Compound  Method  Remark  Result
junction between PbHf0.75Zr0.25O3 and Pb0.5Sr0.5HfO3 grown on KNbO3(001)  an ML model of a dielectric-dependent hybrid with spin–orbit coupling  this method failed a lab check  conduction band lineup (Sr0.5Pb0.5HfO3 measured from PbZr0.25Hf0.75O3) 0.86 eV
junction between β-Al1.5In0.25Ga0.25O3 and β-AlGaO3 grown on β-Al0.75Ga1.25O3(−201)  an ML model of a dielectric-dependent hybrid with spin–orbit coupling  this method failed a lab check  conduction band lineup (β-AlGaO3 measured from β-Al1.5In0.25Ga0.25O3) -0.14 eV
β-Al0.5Ga1.5O3/β-Al1.25In0.25Ga0.5O3 on β-AlIn0.5Ga0.5O3(−201)  an ML model of a dielectric-dependent hybrid with spin–orbit coupling  this method failed a lab check  conduction band lineup (β-Al1.25In0.25Ga0.5O3 measured from β-Al0.5Ga1.5O3) 0.45 eV
junction between YScO3 and CaZrO3 grown on LaGa0.25Sc0.75O3(001)  an ML model of a dielectric-dependent hybrid with spin–orbit coupling  this method failed a lab check  conduction band lineup (CaZrO3 measured from YScO3) -0.94 eV